# Neural-network predictions (not calculations)

When the (0001) face of MoBa6O6F6 (space group R-3, No. 148) is calculated with ML-r2SCAN+rVV10, the specific surface energy is 0.5 J/m2.

We ran ML-r2SCAN+U and HSE06 on Ni2GdBAs2O10 (space group P21/m, No. 11) and found that its static k value is 10.

When YMo3B4O12 (space group R32, No. 155) is calculated with ML-r2SCAN (remark: without LO-TO splitting), the ω_max(Γ) is 1331 cm^-1.

When the (1 0 2) face of Ag3Ge2 (silver germanide) (space group Pmma, No. 51) is calculated with an ML model of the study of adsorption in HSE06 (starting from r2SCAN's structures), the hydrogen adsorption energy calculated with the HSE06 hybrid functional is 0.1 eV.

We ran ML-r2SCAN with HSE06 band edges on the Ni3B/BP(001) interface (remark: this method failed a lab check) and found that its electron injection barrier is 1.3 eV.

When Rb vacancy hopping in RbLiZrS3 (rubidium lithium zirconium sulfide) (space group P21/m, No. 11) (ion charge: 3, path: the easiest) is calculated with ML-r2SCAN+rVV10 on a learned potential's paths, the diffusion barrier is 0.7 eV.

When the ZnS1−xSex (x = 0.125)–AlxGa1−xP (x = 0.5) heterointerface (substrate: GaAs(001)) is calculated with ML-HSE06 with spin–orbit coupling (remark: this method failed a lab check), the VBO (ZnS0.875Se0.125 − Al0.5Ga0.5P) is -0.7 eV.

We ran ML-r2SCAN on Os5Si3 (osmium silicide) (space group I4/mcm, No. 140) and found that its electron-phonon resistivity at 300 K is 103 uOhm cm.